# Machine-learning estimates (not calculations)

We ran ML-HSE06 hybrid DFT on Al replacing Ti in Ti2Bi2O7 [C2/m] (remark: further charges may be stable) and found that its acceptor ionization energy (-/0) is 0.50 eV.
We ran ML-DD-RSH-CAM on the S vacancy in AlMg2AgS4 [I-42m] (remark: further charges may be stable) and found that its acceptor ionization energy (-/0) is 4.12 eV.
We ran ML-HSE06 hybrid DFT on Mg on In's site in In2MoO6 [P42/mnm] (remark: further charges may be stable) and found that its acceptor ionization energy (-/0) is 0.67 eV.
When Br replacing Se in ZnCu2GeSe4 [I-42m] is calculated with ML-HSE06 hybrid DFT (remark: further charges may be stable), the acceptor ionization energy (-/0) is 0.84 eV.
When Ga replacing Ta in TaInO4 [Pbcn] is calculated with ML-HSE06 hybrid DFT (remark: further charges may be stable), the acceptor ionization energy (-/0) is 1.05 eV.
We ran ML-r²SCAN with HSE06 band edges on a Ni-on-S antisite defect in NiMgS2 [P-4m2] (remark: further charges may be stable) and found that its acceptor ionization energy (-/0) is 2.10 eV.
We ran ML-HSE06 hybrid DFT on Cu on Te's site in Te2O3F2 [P-1] (remark: further charges may be stable) and found that its acceptor ionization energy (-/0) is 1.05 eV.
We ran ML-r²SCAN with HSE06 band edges on Sb replacing Ge in CdCu2GeTe2S2 [C2] (remark: further charges may be stable) and found that its acceptor ionization energy (-/0) is 0.87 eV.
When Fe replacing Zn in alpha-Zn2BaP2 is calculated with ML-HSE06 hybrid DFT (remark: further charges may be stable), the acceptor ionization energy (-/0) is 0.87 eV.
We ran ML-HSE06 hybrid DFT on Au replacing Si in Be2Si2As3P [C2] (remark: further charges may be stable) and found that its acceptor ionization energy (-/0) is 0.58 eV.
We ran ML-r²SCAN with HSE06 band edges on W replacing Ta in TaAg3Te3Se [R3m] (remark: further charges may be stable) and found that its acceptor ionization energy (-/0) is 1.58 eV.
When Ti on W's site in Zn3WN4 [Pmn21] is calculated with ML-HSE06 hybrid DFT (remark: further charges may be stable), the acceptor ionization energy (-/0) is 0.79 eV.
We ran ML-r²SCAN with HSE06 band edges on Co on N's site in MgGa2GeN4 [I-42m] (remark: further charges may be stable) and found that its acceptor ionization energy (-/0) is 2.84 eV.
When Br replacing O in Y2SiO5 [P21/c] is calculated with ML-r²SCAN with HSE06 band edges (remark: further charges may be stable), the acceptor ionization energy (-/0) is 5.64 eV.
When F on O's site in Am2MgPtO6 [Cm] is calculated with ML-HSE06 hybrid DFT (remark: further charges may be stable), the acceptor ionization energy (-/0) is 1.78 eV.
We ran ML-DD-RSH-CAM on N replacing Te in MgTe [P63mc] (remark: further charges may be stable) and found that its acceptor ionization energy (-/0) is 0.60 eV.
When interstitial H in WMoS4 [Amm2] is calculated with ML-HSE06 hybrid DFT (remark: further charges may be stable), the acceptor ionization energy (-/0) is 1.29 eV.
When the S vacancy in Sr2GeS4 [Ama2] is calculated with ML-r²SCAN+rVV10 with HSE06 band edges (remark: further charges may be stable), the acceptor ionization energy (-/0) is 3.09 eV.
We ran ML-r²SCAN with HSE06 band edges on Co replacing Zr in zircon-type ZrSiO4 (remark: further charges may be stable) and found that its acceptor ionization energy (-/0) is 1.34 eV.
We ran ML-HSE06 hybrid DFT on C replacing N in Al3YN4 [Cm] (remark: further charges may be stable) and found that its acceptor ionization energy (-/0) is 1.54 eV.
We ran ML-HSE06 hybrid DFT on Ni replacing Ga in ordered Ga0.75Al0.25P [P-43m] (remark: further charges may be stable) and found that its acceptor ionization energy (-/0) is 0.44 eV.
We ran ML-r²SCAN+rVV10 with HSE06 band edges on the Te vacancy in Sc2Te3 [I41md] (remark: further charges may be stable) and found that its acceptor ionization energy (-/0) is 0.85 eV.
We ran ML-HSE06 hybrid DFT on N replacing O in Ag2BaO2 [I41/amd] (remark: further charges may be stable) and found that its acceptor ionization energy (-/0) is 1.46 eV.
We ran ML-r²SCAN+rVV10 with HSE06 band edges on Se on Ce's site in Li8CeSe6 [R-3] (remark: further charges may be stable) and found that its acceptor ionization energy (-/0) is 1.58 eV.